## orthorhombic Li2PtO2(011) surface (Immm)
ML-r²SCAN results
valence band maximum below the vacuum level: 3.42 eV

## LaZnPO (R-3m), (0001) surface
ML-r²SCAN results
valence band maximum below the vacuum level: 4.46 eV

## B3 calcium telluride(110) surface
ML-r2SCAN+rVV10 results
valence band maximum below the vacuum level: 5.51 eV

## NaI (Fm-3m), (221) surface
ML-r²SCAN results
valence band maximum below the vacuum level: 6.12 eV

## Be2CON2 (Fmm2), (111) surface
ML-r²SCAN results
valence band maximum below the vacuum level: 5.83 eV

## tetragonal Sr3Ti2O7(211) surface (I4/mmm)
ML-r2SCAN+rVV10 results
valence band maximum below the vacuum level: 5.11 eV

## monoclinic BaNpO2(PO4)·H2O(102) surface (P21/c)
ML-r²SCAN results
valence band maximum below the vacuum level: 5.25 eV

## tetragonal Ra3Lu2O6(001) surface (I4/mmm)
ML-r²SCAN results
valence band maximum below the vacuum level: 3.97 eV

## ScAlBr4 (Pnna), (001) surface
ML-r²SCAN results
valence band maximum below the vacuum level: 5.52 eV

## monoclinic Mn5Fe2S8(100) surface (P2)
ML-r²SCAN results
valence band maximum below the vacuum level: 5.73 eV

## orthorhombic Nd3AlTe6(110) surface (Cmc21)
ML-r2SCAN+rVV10 results
remark: 4f levels left out
valence band maximum below the vacuum level: 4.92 eV

## monoclinic Mn2Sn3O8(100) surface (C2/m)
ML-r2SCAN+U results
valence band maximum below the vacuum level: 4.90 eV

## KTaO3 (C2/m), (10-1) surface
ML-r²SCAN results
valence band maximum below the vacuum level: 5.30 eV

## tetragonal C14H10O10(100) surface (P43212)
ML-r2SCAN+rVV10 results
valence band maximum below the vacuum level: 6.46 eV

## PO(AsO4) (Cc), (010) surface
ML-r²SCAN results
valence band maximum below the vacuum level: 9.09 eV

## orthorhombic C4H11Br2N(101) surface (Pnma)
ML-r2SCAN+rVV10 results
valence band maximum below the vacuum level: 6.04 eV

## CuHg(PO3)2 (P21/c), (100) surface
ML-r²SCAN results
valence band maximum below the vacuum level: 6.86 eV

## Y2ScAlS6 (R3), (10-11) surface
ML-r²SCAN results
valence band maximum below the vacuum level: 6.24 eV

## Te4C4 (C2/c), (11-1) surface
ML-r2SCAN+rVV10 results
valence band maximum below the vacuum level: 5.30 eV

## AgAlS2 (R-3m), (01-12) surface
ML-r²SCAN results
valence band maximum below the vacuum level: 6.35 eV

## CuBS2 (P-42m), (101) surface
ML-r2SCAN+rVV10 results
valence band maximum below the vacuum level: 5.23 eV

## tetragonal NiF2 (nickel fluoride) (P42/mnm), (001)-oriented surface
ML-r²SCAN results
valence band maximum below the vacuum level: 7.04 eV

## rhombohedral Ba3Ac4O9(02-27) surface (R32)
ML-r²SCAN results
valence band maximum below the vacuum level: 3.45 eV

## tetragonal AgAlO2 (silver aluminate) (I-42d), (100)-oriented surface
ML-r²SCAN results
valence band maximum below the vacuum level: 5.90 eV

## Sr7W4O19 (C2/m), (100) surface
ML-r2SCAN+rVV10 results
valence band maximum below the vacuum level: 6.11 eV

## orthorhombic Be8Zn16Te3S21(100) surface (Cmc21)
ML-r²SCAN results
valence band maximum below the vacuum level: 6.24 eV

## rhombohedral BiAuS2(10-17) surface (R-3m)
ML-r²SCAN results
valence band maximum below the vacuum level: 5.30 eV

## ZnBeS2 (Pmn21), (010) surface
ML-r²SCAN results
valence band maximum below the vacuum level: 6.47 eV

## HoPS4 (I41/acd), (110) surface
ML-r²SCAN results
remark: 4f levels left out
valence band maximum below the vacuum level: 6.52 eV

## orthorhombic SrSiO3 (strontium metasilicate) (Pna21), (010)-oriented surface
ML-r²SCAN results
valence band maximum below the vacuum level: 5.44 eV

## NaMn2IO6 (R-3), (11-23) surface
ML-r2SCAN+U results
valence band maximum below the vacuum level: 5.52 eV

## monoclinic RbCa2EuTl2Br9(012) surface (P21)
ML-r2SCAN+rVV10 results
valence band maximum below the vacuum level: 3.72 eV